Machine-learning estimates (not calculations).

Within ML-HSE06 hybrid DFT, triclinic KLa4AlTiTa4O20 (No. 2) is found to have a high-frequency dielectric constant ε∞ of 3.75.
Bi_O in monoclinic Bi2O3 (No. 12) was studied in ML-r2SCAN+rVV10 with HSE06 band edges (remark: further charges may be stable), where its (+1/0) level relative to the valence band maximum equals 1.97 eV.
Within ML-r2SCAN+rVV10, monolayer WSSe (S side down) on IrTe2 is found to have an unrelaxed work of adhesion of 0.31 J/m2.
Within ML-r2SCAN meta-GGA, VO (Cmcm) is found to have an average linear thermal expansion coefficient at 300 K of 8.1 10⁻⁶/K.
Within ML-r2SCAN meta-GGA, SnAs2O5 (C2/c) is found to have a static dielectric constant of 9.2.
a GaAs/In0.375Al0.625As0.4375P0.5625 heterostructure on GaAs(001) was studied in ML-HSE06 + spin-orbit coupling (remark: this method failed a lab check), where its band offset CBM(In0.375Al0.625As0.4375P0.5625) − CBM(GaAs) equals 0.16 eV.
FeNi2Se2S2 (Fd-3m) was studied in ML-r2SCAN meta-GGA, where its enthalpy of formation equals -0.40 eV/atom.
Within ML-r2SCAN+rVV10, BiAs2Se4 (C2/c) is found to have an enthalpy of formation of -0.15 eV/atom.